Predictions of a model fitted to DFT for materials that may not exist (not simulated directly):

When TcPCl9 in Fmm2 is calculated with ML-r2SCAN+rVV10, the CBM effective mass is 18 mₑ.

We ran ML-DFT-r2SCAN on Co3AlC2 in No. 194 and found that its electron-phonon resistivity at 300 K is 28 uOhm cm.

When the interface between Sc5Si3 and InAlAs2(110) is calculated with ML-r2SCAN with HSE06 band edges (remark: this method failed a lab check), the electron barrier height is 0.3 eV.

We ran ML-DFT-r2SCAN on Zr6IrTe2 in No. 189 and found that its bulk modulus B is 125 GPa.

We ran ML-DFT-r2SCAN on Na3USn2S6 in C2/m and found that its hole effective mass mh* is 0.9 mₑ.

We ran ML-DFT-r2SCAN on a neutral Cu vacancy in Si4Cu2O in Fd-3m (Cu-rich) and found that its formation enthalpy is 1.1 eV.

We ran ML-DFT-r2SCAN on La2PtTe in No. 194 and found that its bulk modulus B is 62 GPa.

When dysprosium on the strontium site (DySr) in strontium metatantalate in No. 136 is calculated with ML-r2SCAN with HSE06 band edges (remark: further charges may be stable; 4f levels left out), the (1+/0) donor level above the valence band is 4.1 eV.

We ran ML-r2SCAN+rVV10 on Ta9S16 in No. 164 and found that its formation enthalpy is -1.2 eV/atom.

We ran ML-DFT-r2SCAN on LiRuO3 in R3c and found that its hole effective mass mh* is 1.9 mₑ.

When glassy Al0.73Li0.19Ti0.08O1.35 is calculated with ML-r2SCAN+rVV10 (remark: a learned potential made the glass), the elastic modulus is 134 GPa.

We ran ML-r2SCAN with HSE06's shift on glassy Al0.5La0.21Bi0.16W0.13O1.695 (remark: a learned potential made the glass; this method failed a lab check) and found that its estimated E_Tauc is 4.1 eV.

We ran ML-r2SCAN+rVV10 with HSE06 band edges on the Pm-3m KHgF3(100)/I4_1/amd hafnium silicate (100) interface, lattice match 2 and found that its Ev(KHgF3) - Ev(HfSiO4) is 0.5 eV.

When the interface of potassium tantalate with Sr0.5Pb0.5HfO3, strained to SrTiO3 (001) is calculated with an ML model of a dielectric-dependent hybrid with spin–orbit coupling (remark: this method failed a lab check), the Ev(KTaO3) - Ev(Sr0.5Pb0.5HfO3) is -1.2 eV.

When the interface between rhenium trioxide and silicon(111) is calculated with ML-r2SCAN with HSE06 band edges (remark: this method failed a lab check), the electron barrier height is 0.5 eV.

We ran ML-DFT-r2SCAN on the (001) facet of Ca3MgTe4 in No. 123 and found that its surface formation energy is 0.3 J m-2.

When the (101) facet of Ag4HfSe4 in No. 121 (from the bulk band edges) is calculated with ML-DFT-HSE06, the E_vac − E_VBM is 6.1 eV.

We ran ML-HSE06 with spin-orbit coupling on Ga4SiC4 in P63mc and found that its estimated bandgap energy is 1.6 eV.

When Ni5Ti2Ge in Cmmm is calculated with ML-DFT-r2SCAN, the estimated bandgap energy is 0.0 eV.

We ran ML-DFT-HSE06 on fluorine on the oxygen site (FO) in Y3O4Br in No. 63 (remark: further charges may be stable) and found that its (0/1-) acceptor level above the valence band is 5.7 eV.

We ran ML-r2SCAN+rVV10 on amorphous Al65Si35 oxynitride with 46% N (remark: a learned potential made the glass) and found that its material density is 3.0 g/cc.

We ran ML-r2SCAN+rVV10 on the P–Sb antisite pair in ordered InSb0.75P0.25 in No. 215 (charge: 0) and found that its formation energy of a pair of neighbouring anti-site defects is -0.1 eV.

We ran an ML model of a dielectric-dependent hybrid with spin–orbit coupling on β-Al0.75In0.5Ga0.75O3/β-Al1.5In0.5O3 on β-Al1.25In0.5Ga0.25O3(001) (remark: this method failed a lab check) and found that its Ec(β-Al1.5In0.5O3) - Ec(β-Al0.75In0.5Ga0.75O3) is 0.8 eV.

We ran ML-HSE06 with spin–orbit coupling on the interface of Hg0.3125Zn0.6875S0.3125Se0.6875 with Si0.25Ge0.75, strained to Ge (001) (remark: this method failed a lab check) and found that its Ec(Si0.25Ge0.75) - Ec(Hg0.3125Zn0.6875S0.3125Se0.6875) is 0.4 eV.

We ran ML-r2SCAN+rVV10 on Mn3SiSe5 in No. 14 and found that its CBM effective mass is 2.0 mₑ.

When the (10-12) facet of AlTi4N3 MAX phase is calculated with ML-BEEF-vdW, on RPBE's structures, the E_ads of OH (BEEF-vdW) is -2.3 eV.

When nitrogen on the oxygen site (NO) in ordered BaZr0.5Ti0.5O3 in No. 225 is calculated with ML-r2SCAN with HSE06 band edges (remark: further charges may be stable), the (0/1-) acceptor level above the valence band is 1.6 eV.

When Cs2YAlF6 in No. 14 is calculated with ML-r2SCAN+rVV10, the CBM effective mass is 1.0 mₑ.

We ran ML-r2SCAN, quasi-harmonic to first order on Gd2PCl in No. 194 and found that its direction-averaged linear expansion coefficient αL(300 K) computed with the r2SCAN functional is 13 ppm/°C.

We ran ML-r2SCAN+rVV10 on Sr2Pd4SnBi3 in No. 115 and found that its formation enthalpy is -0.7 eV/atom.

We ran ML-DFT-r2SCAN on PdTi8As4Te8 in No. 107 and found that its plasma energy ħω_p is 2.5 eV.

We ran ML-DFT-PBEsol on Ca4Bi3S in No. 156 and found that its G-modulus is 17 GPa.